amorphous Ti56Al29Ge15 oxide
functional: ML-r2SCAN with HSE06's shift
remark: a learned potential made the glass; this method failed a lab check
predicted Tauc-plot optical bandgap: 4.19 eV